Neural-network predictions for known or invented materials (not first-principles results)

Task: estimate the ML-RPBE result for the (1-11) surface of Sn3MoO6 [P-1].
Answer: O adsorption energy (RPBE) 1.0 eV

Task: estimate the ML-RPBE result for the (11-21) face of Cu<sub>2</sub>SbTe [P-6m2, No. 187].
Answer: N adsorption energy (RPBE) 1.7 eV

Task: estimate the ML-r2SCAN result for the (21-30) surface of Mn2PtSi3 [P63/mmc].
Answer: r²SCAN adsorption energy of H<sub>2</sub>O -0.6 eV

Q: What does ML-r2SCAN give for the (110) face of CoTiIr<sub>2</sub> [Fm-3m, No. 225]?
A: The r²SCAN adsorption energy of S is -2.7 eV.

Task: estimate the ML model of the study of adsorption in HSE06 (starting from r2SCAN's structures) result for the (001) face of SrCuZn<sub>2</sub> [Pmma, No. 51].
Answer: ΔE<sub>ads</sub>(CO) at the HSE06 level -0.7 eV

Q: What does an ML model of the study of adsorption in HSE06 (starting from r2SCAN's structures) give for the (110) face of ScMgIrCu [F-43m, No. 216]?
A: The ΔE<sub>ads</sub>(CO) at the HSE06 level is -2.0 eV.

Task: estimate the ML model of the study of adsorption in HSE06 (starting from r2SCAN's structures) result for the (0001) face of Sc<sub>3</sub>Ga<sub>8</sub>Ni<sub>6</sub>Ge<sub>4</sub> [P3m1, No. 156].
Answer: ΔE<sub>ads</sub>(CO) at the HSE06 level -0.8 eV

Q: What does ML-r2SCAN give for the (110) face of HfPd<sub>12</sub>Pb<sub>3</sub> [P4/mmm, No. 123]?
A: The r²SCAN adsorption energy of S is -2.0 eV.

Q: What does an ML model of the study of adsorption in HSE06+D4 (starting from r2SCAN's structures) give for the (103) face of Ca<sub>4</sub>PdPt [P4/mmm, No. 123]?
A: The H* adsorption energy ΔE<sub>ads</sub> (hybrid DFT, HSE06+D4) is -0.7 eV.

Q: What does ML-RPBE give for the (111) face of Cr<sub>21</sub>Ga<sub>2</sub>B<sub>6</sub> [Fm-3m, No. 225]?
A: The C adsorption energy (RPBE) is 0.7 eV.

Q: What does ML-r2SCAN give for the (111) face of FeN [F-43m, No. 216]?
A: The r²SCAN adsorption energy of HCOO is -1.9 eV.

Q: What does an ML model of the study of adsorption in HSE06 (starting from r2SCAN+rVV10's structures) give for the (10-11) surface of LiTbCu2P2 [P-3m1]?
A: The H adsorption energy (HSE06) is 0.0 eV.

Task: estimate the ML model of the study of adsorption in HSE06 (starting from r2SCAN+rVV10's structures) result for the (211) surface of Cu3PSe2S2 [P-421m].
Answer: ΔE<sub>ads</sub>(CO) at the HSE06 level -0.5 eV

Task: estimate the ML model of the study of adsorption in HSE06+D4 (starting from r2SCAN's structures) result for the (001) surface of Sm10Te19 [P42/n].
Answer: H* adsorption energy ΔE<sub>ads</sub> (hybrid DFT, HSE06+D4) 0.4 eV

Task: estimate the ML-RPBE result for the (001) face of Co<sub>2</sub>TiGa [I4/mmm, No. 139].
Answer: RPBE adsorption energy of NH<sub>2</sub> -0.7 eV

Task: estimate the ML model of the study of adsorption in HSE06+D4 (starting from r2SCAN's structures) result for the (013) face of V<sub>12</sub>RhGa<sub>3</sub> [Pmmm, No. 47].
Answer: H* adsorption energy ΔE<sub>ads</sub> (hybrid DFT, HSE06+D4) -1.3 eV

Task: estimate the ML-RPBE result for the (011) face of Sc<sub>5</sub>In [Amm2, No. 38].
Answer: S adsorption energy (RPBE) -3.7 eV

Task: estimate the ML model of the study of adsorption in HSE06+D4 (starting from r2SCAN's structures) result for the (131) face of Al<sub>3</sub>TaN<sub>4</sub> [Cmmm, No. 65].
Answer: E<sub>ads</sub> of CO (HSE06+D4) -1.5 eV

Task: estimate the ML-RPBE result for the (105) surface of MoSi12 [I4/mmm].
Answer: RPBE adsorption energy of CO -1.1 eV

Task: estimate the ML model of the study of adsorption in HSE06+D4 (starting from r2SCAN's structures) result for the (31-1) face of Zr<sub>8</sub>FeCo<sub>2</sub>Si<sub>15</sub>Ge<sub>2</sub> [P2/c, No. 13].
Answer: N* adsorption energy ΔE<sub>ads</sub> (hybrid DFT, HSE06+D4) -1.3 eV

Task: estimate the ML model of the study of adsorption in HSE06 (starting from r2SCAN+rVV10's structures) result for the (100) face of Pd<sub>13</sub>Ga<sub>2</sub> [P-1, No. 2].
Answer: O adsorption energy (HSE06) 1.4 eV

Q: What does ML-RPBE give for the (201) face of Ni<sub>2</sub>IrTe<sub>4</sub> [C2/m, No. 12]?
A: The RPBE adsorption energy of CH<sub>3</sub> is 1.1 eV.

Q: What does an ML model of the study of adsorption in HSE06+D4 (starting from r2SCAN's structures) give for the (001) face of Ba<sub>6</sub>MgIn [I4/mmm, No. 139]?
A: The E<sub>ads</sub> of OH (HSE06+D4) is -2.1 eV.

Task: estimate the ML-RPBE result for the (010) face of Cu<sub>5</sub>InSi<sub>2</sub>Se<sub>8</sub> [C2, No. 5].
Answer: RPBE adsorption energy of CO -0.6 eV